Learned estimates of DFT results for possibly hypothetical materials (not simulated directly):

We ran ML-r²SCAN+rVV10 on the MoO₂F₂ homobilayer (remark: this method failed a lab check) and found that its work of separation is 0.297 J/m².
We ran ML-r2SCAN meta-GGA on silicon germanium oxide glass (Ge/(Si+Ge) = 0.13) (remark: a learned potential made the glass) and found that its static dielectric constant is 3.98.